Properties predicted by machine learning for materials that may not exist (not calculations).

When a Fd-3m TiW(110) [bcc (110)] contact to Pnma Sb2S3(100) is calculated with ML-r2SCAN+rVV10 with HSE06 band edges (remark: this method failed a lab check), the p-type barrier height is 0.97 eV. When P42/mnm TaO2(101) on Pnma GeS(100) is calculated with ML-r2SCAN+rVV10 with HSE06 band edges (remark: this method failed a lab check), the p-type barrier height is 1.32 eV. We ran ML-r2SCAN+rVV10 with HSE06 band edges on a P6_3/mmc Lu(10-10) contact to P2_1/c TaON(100) (remark: this method failed a lab check) and found that its p-type barrier height is 2.71 eV. When Pm-3m HfRu(110) on P-3m1 SrMg2Bi2(0001) is calculated with ML-r2SCAN+rVV10 with HSE06 band edges (remark: this method failed a lab check), the p-type barrier height is 0.28 eV. When a P2_1/m TaSe3(001) contact to Cmcm Sr3PN3(100) is calculated with ML-r2SCAN+rVV10 with HSE06 band edges (remark: this method failed a lab check), the p-type barrier height is 0.42 eV. We ran ML-r2SCAN+rVV10 with HSE06 band edges on a P4_2/mnm Ti2N(111) contact to P-3m1 SnS2(0001) (remark: this method failed a lab check) and found that its p-type barrier height is 1.60 eV. We ran ML-r2SCAN+rVV10 with HSE06 band edges on a Pm-3m FeNi3(110) contact to Ia-3 Y2O3(110) (remark: this method failed a lab check) and found that its p-type barrier height is 3.89 eV. We ran ML-r2SCAN+rVV10 with HSE06 band edges on Fm-3m YB12(110) on I4/mmm Rb2HgO2(001) (remark: this method failed a lab check) and found that its p-type barrier height is 0.85 eV.